Calculated results with some random noise added

At the approximate HSE06 level, a complex of a Hf-site vacancy and the Li interstitial in baddeleyite-type hafnium dioxide (remark: the host may rearrange around v_Hf(-2)) shows a binding energy ((V_Hf–Liᵢ) (q = -1) formed from V_Hf (q = -2) + Liᵢ (q = +1), energy released on pairing) of 2.55 eV. According to approximate HSE06, a complex of Cd replacing Ga and the Li interstitial in gallium mononitride has a binding energy (Fermi energy at the valence band edge, energy released on pairing) of 0.14 eV.